ScPO₃ (No. 160), calculated at 300 K | ML-r2SCAN | isotopically pure lattice thermal conductivity 14.2 W/(m K)
SnTcCl₆ (No. 146), (011̄2) surface plane | ML-r²SCAN+rVV10 | surface energy 0.18 J/m2
Ti₂PdBa₄O₁₀ (No. 64), calculated at 300 K | ML-r2SCAN | isotopically pure lattice thermal conductivity 1.84 W/(m K)
GaInTe glass (atomic ratio Ga:In:Te = 32:7:61) | ML-r²SCAN+rVV10 (remark: a learned potential made the glass) | Young's modulus 28.8 GPa